Surrogate-model predictions

compound  symmetry  case  functional  result
alpha-alumina  R-3c, rhombohedral  (In(Al)–S(O)) defect complex  estimated HSE  association energy (EF at the CBM, energy cost of separating the pair) 0.81 eV
ordered zinc-blende Si0.5Ge0.5  -  migration of the Au interstitial, q=0  surrogate r²SCAN  migration barrier 0.47 eV